formula  space group  case  method  four-phonon scattering as a percentage of all scattering of heat-carrying phonons
Al4As6H6S9O9  P1, No. 1  T = 300 K  ML-DFT (r2SCAN)  22.6